Note: every value here is a machine-learned estimate of the named method's result; none was calculated or measured. Some random noise has been added.

Our estimated HSE06 estimate of the pair binding energy for the nearest-neighbour configuration of an adsorbed O atom and C at a site normally held by Se in monolayer MoSe2 (remark: all defects neutral) is 2.80 eV.
Property: pair binding strength (energy by which the neutral pair lies below its separate neutral constituents); system: one Pt atom in an interstitial position paired with Ni at an interstitial site at nearest-neighbour distance in rutile GeO2; estimated HSE06 value: 1.14 eV.
In the case of a single Na atom replacing Hf and Si at a site normally held by O on neighbouring sites in HfO2 (P21/c), the pair binding strength (energy by which the neutral pair lies below its separate neutral constituents) from estimated HSE06 is 5.2 eV.
Estimated HSE06 defect-pair binding energy (all species neutral, positive for attraction) for substitutional P on the Ge site in the first coordination shell of vanadium at an interstitial site in rutile GeO2: 1.7 eV.
Based on estimated HSE06, the pairwise binding energy for interstitial Na immediately neighbouring the Mn interstitial in GaAs (remark: all defects neutral) is estimated at about 0.95 eV.
Turning to rutile SnO2 with Mn occupying one Sn site sitting right next to Si on the O sublattice, the estimated HSE06 binding energy (separated minus paired, all defects neutral) amounts to 1.28 eV.
The pair stabilization energy (energy saved by combining two neutral defects into a neutral complex) that estimated HSE06 assigns to zircon, ZrSiO4 containing the Ni_i defect and the N_i defect as nearest neighbours is 5.1 eV.
The entry for the nearest-neighbour pair of an interstitial Sc atom and one F atom in place of a host Te atom in zinc-blende CdTe records the estimated HSE06 neutral-pair binding energy (positive when the pair is more stable than its separate neutral parts) as 1.6 eV.
In estimated HSE06, the neutral binding energy (referenced to the two isolated neutral defects, positive if pairing is favoured) associated with an extra Pd atom between lattice sites and the O vacancy on neighbouring sites in bixbyite Sc2O3 is 3.1 eV.
For N at a site normally held by O paired with the Sb-on-O substitution at nearest-neighbour distance in Cu2O (Pn-3m), we find the estimated HSE06 neutral complex binding energy to be -0.1 eV.
At the estimated HSE06 level, the neutral-pair binding energy (positive when the pair is more stable than its separate neutral parts) for one Sc atom in place of a host C atom as a nearest neighbour of one Na atom in place of a host C atom in diamond is 4.6 eV.
With estimated HSE06, the defect binding energy (pair and separate parts all uncharged, positive means bound) for a complex of the W interstitial and Si on the Ti sublattice at nearest-neighbour separation in rutile TiO2 is 0.4 eV.
Estimated HSE06 binding energy for substitutional W on the Cu site paired with C on the O sublattice at nearest-neighbour distance in cuprite Cu2O (remark: all defects neutral): 2.0 eV.
This section concerns an interstitial Nb atom and the Fe_Zn substitutional defect side by side in ZnS, whose binding energy (drop in energy from two distant neutral defects to one neutral pair) in estimated HSE06 is 3.7 eV.
